ML-r2SCAN+rVV10 with HSE06 band edges gives Rb₃AuO(110) (Pm3̄m) with a Re(0001) (P6₃/mmc) overlayer (remark: this method failed a lab check) a Schottky barrier height for electrons of 0.73 eV.

ML-r2SCAN+rVV10 with HSE06 band edges predicts that Lu₂WO₆(001) (P2/c) with a Mo₃B₂(201) (P4/mbm) overlayer (remark: this method failed a lab check) has a Schottky barrier height for electrons of 0.96 eV.

ML-r2SCAN+rVV10 with HSE06 band edges predicts that Cmcm ScSi(010) on P21/m TiS3(001) (remark: this method failed a lab check) has a Schottky barrier height for electrons of 0.21 eV.

ML-r2SCAN+rVV10 with HSE06 band edges predicts that TmOI(001) (P4/nmm) with a Ni₂Ge(100) (Pnma) overlayer (remark: this method failed a lab check; 4f levels left out) has a Schottky barrier height for electrons of 1.28 eV.

ML-r2SCAN+rVV10 with HSE06 band edges predicts that Pm-3m SrHg(111) on F-43m GaAs(110) (remark: this method failed a lab check) has a Schottky barrier height for electrons of 0.77 eV.

ML-r2SCAN+rVV10 with HSE06 band edges gives Pm-3n Mo3Ga(100) on Ia-3 In2O3(100) (remark: this method failed a lab check) a Schottky barrier height for electrons of -0.39 eV.

ML-r2SCAN+rVV10 with HSE06 band edges predicts that P63/mmc Cr2AlC(0001) on F-43m CdS(111)A (remark: this method failed a lab check) has a Schottky barrier height for electrons of 0.27 eV.

ML-r2SCAN+rVV10 with HSE06 band edges gives TlSe(100) (I4/mcm) with a Rh₂P(110) (Fm3̄m) overlayer (remark: this method failed a lab check) a Schottky barrier height for electrons of 0.19 eV.

ML-r2SCAN+rVV10 with HSE06 band edges predicts that Si₃N₄(101̄0) (P31c) with a LuPd(110) (Pm3̄m) overlayer (remark: this method failed a lab check) has a Schottky barrier height for electrons of 3.63 eV.

ML-r2SCAN+rVV10 with HSE06 band edges predicts that YAlO₃(001) (Pnma) with an Al(110) (Fm3̄m) overlayer (remark: this method failed a lab check) has a Schottky barrier height for electrons of 3.13 eV.

ML-r2SCAN+rVV10 with HSE06 band edges gives BaNiO₃(101̄0) (P6₃/mmc) with a TiC(100) (Fm3̄m) overlayer (remark: this method failed a lab check) a Schottky barrier height for electrons of 0.66 eV.

ML-r2SCAN+rVV10 with HSE06 band edges predicts that CeO₂(111) (Fm3̄m) with a TaAs(001) (I4₁md) overlayer (remark: this method failed a lab check) has a Schottky barrier height for electrons of 0.73 eV.